{"compound": "IrInSe3(10-10) surface", "space_group": "R-3, No. 148", "method": "ML-DFT-r2SCAN", "E_vac − E_VBM [eV]": 5.10}
{"compound": "Sn3ZrO8(101) surface", "space_group": "P2/m, No. 10", "method": "ML-DFT-r2SCAN", "E_vac − E_VBM [eV]": 7.72}
{"compound": "Tl5Al9Y6N20(110) surface", "space_group": "Pmn21, No. 31", "method": "ML-r2SCAN+D4", "E_vac − E_VBM [eV]": 4.43}
{"compound": "SnZn8Hg7S16(001) surface", "space_group": "P1, No. 1", "method": "ML-DFT-r2SCAN", "E_vac − E_VBM [eV]": 5.39}
{"compound": "CaNa2Cl4(100) surface", "space_group": "Pbam, No. 55", "method": "ML-r2SCAN+rVV10", "E_vac − E_VBM [eV]": 7.46}
{"compound": "V3Mg3LaSb3S12(100) surface", "space_group": "C2/c, No. 15", "method": "ML-DFT-r2SCAN", "E_vac − E_VBM [eV]": 4.55}
{"compound": "IrKSe2(0001) surface", "space_group": "R-3m, No. 166", "method": "ML-r2SCAN+rVV10", "E_vac − E_VBM [eV]": 1.41}
{"compound": "Y2Ge2Te7(001) surface", "space_group": "C2/m, No. 12", "method": "ML-DFT-r2SCAN", "E_vac − E_VBM [eV]": 5.69}
{"compound": "PScS4", "space_group": "I-4", "system": "(100) surface", "method": "ML-r2SCAN+rVV10", "E_vac − E_VBM [eV]": 6.63}
{"compound": "CeNa9Si4S12(10-1) surface", "space_group": "C2, No. 5", "method": "ML-DFT-r2SCAN", "E_vac − E_VBM [eV]": 3.50}
{"compound": "HgGa2O7B2(02-21) surface", "space_group": "R32, No. 155", "method": "ML-DFT-r2SCAN", "E_vac − E_VBM [eV]": 7.15}
{"compound": "ordered SrZr0.25Ti0.75O3(102) surface", "space_group": "Pmmm, No. 47", "method": "ML-DFT-PBEsol", "E_vac − E_VBM [eV]": 5.73}
{"compound": "VGa3Ba3Si2O14(10-10) surface", "space_group": "P321, No. 150", "method": "ML-DFT-r2SCAN", "E_vac − E_VBM [eV]": 5.66}
{"compound": "LaLi2IO6(0001) surface", "space_group": "R-3, No. 148", "method": "ML-DFT-r2SCAN", "E_vac − E_VBM [eV]": 5.59}
{"compound": "Sn2SrSe4(011) surface", "space_group": "I222, No. 23", "method": "ML-r2SCAN+rVV10", "E_vac − E_VBM [eV]": 5.41}
{"compound": "VInO4(001) surface", "space_group": "I41/a, No. 88", "method": "ML-DFT-r2SCAN", "E_vac − E_VBM [eV]": 8.06}
{"compound": "W8RuLu15O48(111) surface", "space_group": "P2, No. 3", "method": "ML-DFT-r2SCAN", "E_vac − E_VBM [eV]": 5.14}
{"compound": "Tl2AgVSe4", "space_group": "Fddd", "system": "(001) surface", "method": "ML-r2SCAN+rVV10", "E_vac − E_VBM [eV]": 5.35}
{"compound": "Ga20AuY11O48(001) surface", "space_group": "C2, No. 5", "method": "ML-r2SCAN+rVV10", "E_vac − E_VBM [eV]": 6.10}
{"compound": "Al3AsS3(011) surface", "space_group": "Pmn21, No. 31", "method": "ML-r2SCAN+rVV10", "E_vac − E_VBM [eV]": 6.36}
{"compound": "ordered ZnI2.5Br0.5(11-2) surface", "space_group": "C2/c, No. 15", "method": "ML-DFT-r2SCAN", "E_vac − E_VBM [eV]": 6.34}
{"compound": "Dy2GeCl2(10-11) surface", "space_group": "P-3m1, No. 164", "method": "ML-r2SCAN+rVV10", "remark": "4f levels left out", "E_vac − E_VBM [eV]": 4.23}
{"compound": "ordered Mg0.25Zn0.75O(01-14) surface", "space_group": "P3m1, No. 156", "method": "ML-DFT-r2SCAN", "E_vac − E_VBM [eV]": 5.77}
{"compound": "WV2Bi2K2O12(100) surface", "space_group": "C2/c, No. 15", "method": "ML-DFT-PBEsol", "E_vac − E_VBM [eV]": 6.00}
{"compound": "Hf3Sr4O10(001) surface", "space_group": "I4/mmm, No. 139", "method": "ML-DFT-r2SCAN", "E_vac − E_VBM [eV]": 4.52}
{"compound": "NiNa3O4(001) surface", "space_group": "P-42m, No. 111", "method": "ML-DFT-r2SCAN", "E_vac − E_VBM [eV]": 3.81}
{"compound": "BPH4(010) surface", "space_group": "Cccm, No. 66", "method": "ML-r2SCAN+rVV10", "E_vac − E_VBM [eV]": 6.69}
{"compound": "Co7In5Al3O22(110) surface", "space_group": "C2/m, No. 12", "method": "ML-r2SCAN+U", "E_vac − E_VBM [eV]": 5.49}
{"compound": "LaAlO4Be(010) surface", "space_group": "Ccc2, No. 37", "method": "ML-DFT-r2SCAN", "E_vac − E_VBM [eV]": 6.24}
{"compound": "NbTe2Cl6(001) surface", "space_group": "P-1, No. 2", "method": "ML-r2SCAN+rVV10", "E_vac − E_VBM [eV]": 6.65}
{"compound": "Hf2ThO6(100) surface", "space_group": "C2/m, No. 12", "method": "ML-DFT-r2SCAN", "E_vac − E_VBM [eV]": 6.48}
{"compound": "CdLi2S2(031) surface", "space_group": "Ibam, No. 72", "method": "ML-r2SCAN+rVV10", "E_vac − E_VBM [eV]": 5.50}